Machine-learning estimates, not calculations

- HfZrO4 (Pc), B on the Hf sublattice paired with an interstitial K atom at nearest-neighbour distance, an ordered alloy: estimated HSE06 binding energy (positive if they attract) (between neutral defects) 5.52 eV
- ZnSe, Ta interstitial [+3], zinc-blende: ML-predicted r2SCAN migration energy 1.38 eV
- C (Fd-3m), Ga on C's site next to Ge on C's site: estimated HSE06 binding energy (positive if they attract) (Fermi level at the valence band's top) 1.36 eV
- anatase TiO2 (I41/amd), O vacancy paired with a Cu interstitial: ML-HSE06 (remark: shallow levels aren't counted) E_C − ε(+3/+1) 0.04 eV
- monoclinic ZrO2, complex of P replacing an O atom and Re in place of one Zr atom: estimated HSE06 complex binding energy for total charge +2 1.65 eV
- zinc-blende InP, first-neighbour pair formed by Se substituting for P and the Be interstitial: estimated HSE06 fixed-charge binding energy (q = +1) 0.19 eV
- wurtzite ZnO, F on O's site next to interstitial Fe: estimated HSE06 binding energy (positive if they attract) (F_O(+1) + Fe_i(+1) → F_O–Fe_i(+2)) -0.57 eV
- GeO2 (P3121), Mo atom at an interstitial site carrying total charge +2, α-quartz: surrogate r2SCAN diffusion barrier 1 eV
- o-HfO2 (Pca21), lanthanum on the hafnium site paired with a missing hafnium atom: surrogate HSE06 (remark: shallow levels aren't counted) (-3/-5) level measured from the valence band maximum 2.27 eV
- hexagonal GaN, C_i defect paired with the Y-on-Ga substitution at nearest-neighbour distance: surrogate HSE06 energy lowering upon pairing, Y_Ga(0) + C_i(-1) → Y_Ga–C_i(-1) 0.53 eV
- A-type La2O3, nearest-neighbour configuration of one B atom in place of a host La atom and one Ta atom in place of a host La atom: estimated HSE06 (remark: shallow levels aren't counted) transition level above valence band (-2/-3) 5.06 eV
- rutile SnO2, Li interstitial in the first coordination shell of the Ga_Sn substitutional defect: estimated HSE06 (remark: shallow levels aren't counted) thermodynamic charge transition level (+1/0) from the valence band 0.3 eV
- β-Si3N4 (P63/m), C substituting for N next to a single C atom replacing Si: ML-predicted HSE06 (remark: shallow levels aren't counted) ε(+3/+2) − E_V 0.05 eV
- wurtzite BeO (P63mc), interstitial Ni next to interstitial vanadium (V, which isn't a vacancy): ML-predicted HSE06 (remark: shallow levels aren't counted) (0/+) level relative to the valence band maximum 6.82 eV
- litharge-type SnO, Lu_Sn substitution beside a K atom occupying a Sn site: surrogate HSE06 energy lowering upon pairing, K_Sn(-1) + Lu_Sn(-1) → K_Sn–Lu_Sn(-2) -0.24 eV
- α-quartz SiO2, Cu_i^0: ML-r2SCAN migration energy 0.13 eV
- 4H-SiC, I_Si-O_i pair: ML-predicted HSE06 (remark: shallow levels aren't counted) +1/0 ionization level above the VBM 2.17 eV
- zinc-blende BAs, Fe on B's site next to Na on B's site: ML-predicted HSE06 binding energy (positive if they attract) (Fe_B(+1) + Na_B(-1) → Fe_B–Na_B(0)) 0.88 eV
- α-Al2O3, Al-on-O substitution and Zn occupying one Al site side by side: ML-predicted HSE06 binding energy (attraction positive) for Al_O(-1) + Zn_Al(-1) → Al_O–Zn_Al(-2) -0.04 eV
- zircon-type HfSiO4, V_O vacancy beside La in place of one Hf atom: ML-predicted HSE06 pair binding energy for a Fermi level at the conduction band's bottom -0.79 eV
- SiGe, ordered as zinc blende (the real alloy is random), Ga_Si-Ni_Ge complex: ML-estimated HSE06 (remark: shallow levels aren't counted) thermodynamic 0/-1 level above the valence band 0.37 eV
- zinc-blende GaAs, extra, interstitial manganese atom beside a lithium atom occupying a gallium site: surrogate HSE06 binding energy at E_F = the conduction band's bottom 0.67 eV
- diamond-cubic Ge, N on Ge's site next to Zn on Ge's site: ML-predicted HSE06 binding energy (positive if they attract) (N_Ge(+1) + Zn_Ge(-2) → N_Ge–Zn_Ge(-1)) 1.41 eV
- CuAu-I ordered InGaAs2 (P-4m2), nearest-neighbor pair of silicon in place of one indium atom and iron in place of one gallium atom, an ordered alloy: surrogate HSE06 reaction energy gain for Fe_Ga(0) + Si_In(+1) → Fe_Ga–Si_In(+1) 0.06 eV
- wurtzite AlN, missing aluminum atom paired with interstitial lithium: ML-estimated HSE06 (remark: shallow levels aren't counted) charge transition level (0/-1) below the conduction band minimum 3.95 eV
- crystalline InGaZnO4, with Ga and Zn ordered in rows, Si on the In sublattice immediately neighbouring Sr occupying one In site: estimated HSE06 binding energy for all-neutral constituents 3.19 eV
- orthorhombic Si2N2O, fluorine in place of one nitrogen atom paired with a Ni_i interstitial: ML-predicted HSE06 (remark: shallow levels aren't counted) thermodynamic 0/-2 level above the valence band 5.12 eV
- bixbyite In2O3 (Ia-3), Ga on O's site next to interstitial C: ML-estimated HSE06 binding energy evaluated at the conduction band's bottom 1.8 eV
- 2H-WSe2 (P63/mmc), Li_W-Co_i pair: ML-predicted HSE06 complex binding energy, Li_W(-1) + Co_i(+1) → Li_W–Co_i(0) 1.14 eV
- GaSb (F-43m), Ti migration by the vacancy mechanism, zinc-blende, on Ga's site, paired with a vacancy of Ga, charge 0: ML-predicted r2SCAN rate-limiting migration barrier 1.65 eV
- β-Ga2O3, Ta_Ga-H_i pair: estimated HSE06 energy gain upon Ta_Ga(+2) + H_i(+1) → Ta_Ga–H_i(+3) -0.69 eV
- 2H-WS2 (P63/mmc), complex of an I_S substitution and Ti in place of one W atom: estimated HSE06 charge-conserving binding energy for I_S(+1) + Ti_W(-1) → I_S–Ti_W(0) 0.82 eV